{"formula": "Ti4Nb2Ir2RhC", "sg": "P4mm", "xc": "ML-r²SCAN", "colour CIELAB (L*)": 79.3}
{"formula": "PdP4Al5", "sg": "P4/mmm", "xc": "ML-r²SCAN", "colour CIELAB (L*)": 65.0}
{"formula": "V6SnAs", "sg": "Pm-3", "xc": "ML-r²SCAN", "colour CIELAB (L*)": 82.0}
{"formula": "Y2Sn", "sg": "Cmcm", "xc": "ML-r²SCAN", "colour CIELAB (L*)": 76.0}